Machine-learning estimates, not calculations

formula	space group	system	method	remark	result
2H-MoS2	P63/mmc	Cl on S's site next to interstitial F	ML-predicted HSE06	shallow levels aren't counted	CBM-referenced depth of ε(0/-1) 0.08 eV
monoclinic ZrO2	-	barium in place of one zirconium atom paired with substitutional carbon on the oxygen sublattice	ML-predicted HSE06	-	binding energy of the pair in charge state +4 3.61 eV
zinc-blende GaAs	F-43m	interstitial Li beside a S atom occupying an As site	surrogate HSE06	-	complex binding energy with E_F at mid-gap -0.44 eV
CuAu-I ordered InGaAs2	-	B_Ga-Zn_In complex, an ordered alloy	surrogate HSE06	-	association energy for B_Ga(0) + Zn_In(-1) → B_Ga–Zn_In(-1) -0.06 eV
Hf0.5Zr0.5O2 in hafnia's polar orthorhombic form, with Hf and Zr in alternate (001) planes	-	Al at a Hf site beside Ag replacing a Hf atom	ML-predicted HSE06	-	binding energy evaluated at the conduction band's bottom -0.01 eV
sapphire (Al2O3)	-	Fe interstitial beside an Al vacancy	surrogate HSE06	shallow levels aren't counted	transition level above valence band (+2/+1) 1.2 eV
cubic Y2O3	Ia-3	Nb on Y's site next to interstitial vanadium (V, which isn't a vacancy)	estimated HSE	shallow levels aren't counted	(−1/−2) defect level above the top of the valence band 5.64 eV
monoclinic HfO2	-	Cu on Hf's site next to Si on O's site	ML-predicted HSE06	-	binding energy of the -1 complex 3.73 eV
α-quartz SiO2	-	Ga_Si-Cr_i pair	ML-HSE06	-	binding energy for all-neutral constituents 4.94 eV
wurtzite ZnO	-	Ge substituting for Zn beside an Al atom occupying a Zn site	estimated HSE06	shallow levels aren't counted	+2/+1 thermodynamic level (from VBM) 1.97 eV
SiC	F-43m	+2 state of interstitial W atoms, 3C	estimated r2SCAN	-	migration barrier 1.92 eV
rutile GeO2	P42/mnm	extra, interstitial cobalt atom beside substitutional chlorine on the oxygen sublattice	surrogate HSE06	-	neutral-state association energy -0.21 eV
Ga2O3	-	Bi(i) in charge state +3, β-phase	ML-r2SCAN	-	kinetic barrier to long-range diffusion 1.48 eV
wurtzite BeO	-	nearest-neighbor pair of an extra, interstitial Fe atom and a missing Be atom	ML-estimated HSE06	-	binding energy (positive if they attract) (between neutral defects) 9.68 eV
tungstenite (WS2)	P63/mmc	complex of Na at a site normally held by W and Ta at a site normally held by W at nearest-neighbour separation	surrogate HSE06	-	fixed-charge binding energy (q = -2) -0.16 eV
wurtzite GaN	P63mc	complex of substitutional Mg on the Ga sublattice and Sr at a Ga site	ML-estimated HSE06	-	binding energy (positive if they attract) (Mg_Ga(-1) + Sr_Ga(+1) → Mg_Ga–Sr_Ga(0)) 0.73 eV
β-Si3N4	-	Nb-on-Si substitution and one Mg atom in place of a host Si atom side by side	ML-predicted HSE06	shallow levels aren't counted	ε(+1/0) referenced to the valence band edge 0.36 eV
wurtzite AlN	-	La on Al's site next to O on N's site	ML-estimated HSE06	-	energy lowering upon pairing, La_Al(0) + O_N(-1) → La_Al–O_N(-1) 1.22 eV
hafnon, HfSiO4	-	+4 state of Mo on interstitial sites	ML-estimated HSE06	-	hopping barrier for long-range diffusion 1.18 eV
SiGe, ordered as zinc blende (the real alloy is random)	-	one I atom in place of a host Ge atom adjacent to the Sr_Ge substitutional defect	ML-HSE06	shallow levels aren't counted	transition level above valence band (+2/+1) 0.13 eV
litharge-type SnO	-	nearest-neighbour configuration of a single Cl atom replacing O and a single Zr atom replacing Sn	estimated HSE06	-	neutral binding energy 0.01 eV
Y3Al5O12	-	Ga interstitial [+1], garnet	surrogate r2SCAN	-	rate-limiting migration barrier 0.66 eV
C	Fd-3m	migration of interstitial Fe, diamond-cubic, charge +1	surrogate HSE06	-	energy barrier for diffusion (excluding formation) 1.12 eV
rutile SnO2	P42/mnm	Ca on Sn's site next to W on Sn's site	ML-estimated HSE06	-	binding energy (positive if they attract) (Fermi level at the conduction band's bottom) 1.52 eV